Estimates, from a fitted model

For each compound: ML-estimated volume per atom [Å³ per atom]; ML-estimated hardness [HV]; ML-estimated highest phonon frequency [cm-1]; ML-estimated room-temperature thermal conductivity [W/(cm K)]
cubic S<sub>0.7</sub>O<sub>0.3</sub> (space group Im-3m), 22.6 164 891 0.0325
V<sub>3</sub>GaO<sub>9</sub>, 14.23 592 1024 0.0315
Mn2Pb0.8Pd0.2O2F2, 13.62 384 582 0.0177
Co<sub>4</sub>As<sub>3</sub>S<sub>2</sub>, 13.70 684 379 0.051
C<sub>6</sub>N<sub>5</sub>O<sub>8</sub>Tb, 15.66 255 2457 0.0312
AgCrH<sub>5</sub>OF<sub>5</sub>, 10.44 166 2395 0.0098
GaSeBr, 28.3 130 314 0.0196
Na3SmDy12Ga3S12I, 23.0 395 314 0.068
Cu<sub>2</sub>CoBO<sub>5</sub>, 10.09 812 1258 0.0460
LiCaH6N3, 9.15 308 3442 0.0268
PdCl0.58N0.42, 16.73 305 780 0.050
MoZnCs<sub>2</sub>I<sub>2</sub>O<sub>12</sub>, 17.06 310 896 0.0113
Lu<sub>3</sub>B<sub>5</sub>O<sub>12</sub>, 9.51 1421 1233 0.089
Mg<sub>2</sub>Yb<sub>2</sub>Sb<sub>3</sub>, 28.3 298 233 0.0159
Ba<sub>4</sub>SbLa<sub>2</sub>CrO<sub>12</sub>, 16.09 586 779 0.0144
HgKNO<sub>4</sub>, 15.54 81 1297 0.0102
ZnNd<sub>2</sub>RbSe<sub>4</sub>, 28.7 215 207 0.0102
TlAsPbS3, 25.9 48.5 351 0.0053
Rb<sub>2</sub>SOBr<sub>4</sub>, 32.1 66 762 0.0051
Sr3Er2Al4O12, 12.03 1075 795 0.0280
Sr2Cu(AsO4)2·2H2O, 11.60 406 2144 0.0200
LiBRh, 12.00 693 863 0.136
Zr5ZnSb2, 21.4 662 272 0.081
CoGdO<sub>3</sub>, 10.54 1145 669 0.056